Estimates, from a fitted model

# ML-estimated band gap [eV]; ML-estimated Debye temperature [K]
SmTl(SbO₄)₂ is 2.81, 371
FePtS₃ is 0.64, 279
Be0.9Cd0.1S is 4.07, 554
ScSnCuS3 is 1.25, 290
RbCd₂GaSe₄ is 2.16, 176
C₀.₅Ge₀.₅ is 2.58, 741
Ag₂PdS₂ is 0.66, 172
LiMgP₀.₈₉V₀.₁₁O₄ is 4.33, 687
NdGaIrO₅ is 0.73, 398
BaP₂W₂O₁₀ is 1.76, 381
Rb₂SCl₆ is 2.57, 177
K2Cd(GeSe3)2 is 2.19, 169
C₀.₁₅Si₀.₈₅ is 0.93, 704
K4Ti5Te3.6S8.4 is 0.64, 234
Fm-3m Cs2TlSbBr6 is 2.05, 124
SnBiIO₂ is 1.82, 193
Yb₀.₉Ga₀.₁NdSe₃ is 1.33, 223
Mg₀.₄SnHg₁.₆S₄ is 1.88, 197
RbAg(SN)₂ is 2.53, 169
BaTe₀.₆Ir₀.₄O₃ is 0.97, 270
Cs2SnI4.2Br1.8 is 1.45, 102
Sr₆Ca₃Y₆FeAs₁₃ is 0.65, 265
Zn₀.₉₂Sr₀.₀₈Ga₂Se₄ is 2.50, 254
Bi₀.₀₅Sb₀.₉₅OsSe (P2₁/c, #14) is 0.60, 331